Surrogate-model predictions

Formula	Space group	Case	Method	Migration barrier [eV]
SiC	P63mc	Sn migration by the vacancy mechanism, 4H, on Si's site, paired with a vacancy of Si, charge -1	surrogate HSE06 hybrid DFT	3.88